These calculated values have been blurred a little, so none is exact

Formula & Symmetry & System & Functional & Remark & Result \\
\hline
polar orthorhombic HfO$_{2}$ & Pca2$_{1}$ & complex formed by Sr substituting for Hf and Sr substituting for Hf (SrHf–SrHf) & approximate HSE06 & - & E$_{b}$ (Sr$_\text{Hf}$ (q = -2) + Sr$_\text{Hf}$ (q = -2) -> (Sr$_\text{Hf}$-Sr$_\text{Hf}$) (q = -4), positive = bound) -0.52 eV \\
monoclinic Ga$_{2}$O$_{3}$ & - & complex formed by Fe substituting for Ga and N substituting for O (FeGa–NO) & approximate HSE06 & - & E$_{b}$ (neutral defects, positive = bound) -0.13 eV \\
ordered Hf$_{0.5}$Zr$_{0.5}$O$_{2}$ & Pc & complex formed by La substituting for Hf and Y substituting for Zr (LaHf–YZr), chemically ordered alloy & approximate HSE06 & - & E$_{b}$ (neutral defects, positive = bound) 0.88 eV \\
alpha-Al2O3 & R-3c & Ga on Al's site next to Si on Al's site & approximate HSE06 & - & E$_{b}$ (Ga$_\text{Al}$ (q = 0) + Si$_\text{Al}$ (q = +1) -> (Ga$_\text{Al}$-Si$_\text{Al}$) (q = +1), positive = bound) 0.59 eV \\
α-quartz SiO$_{2}$ & - & complex formed by C substituting for O and N substituting for O (CO–NO) & approximate HSE06 & - & E$_{b}$ (neutral defects, positive = bound) 3.09 eV \\
4H-SiC & - & complex formed by Ga substituting for Si and a missing Si atom (GaSi–VSi) & approximate HSE06 & Ga_Si–v_Si(-4) may not be converged; Ga_Si–v_Si can rearrange into a lower defect; v_Si can rearrange into a lower defect & E$_{b}$ (Ga$_\text{Si}$ (q = -1) + V$_\text{Si}$ (q = -3) -> (Ga$_\text{Si}$-V$_\text{Si}$) (q = -4), positive = bound) -1.27 eV \\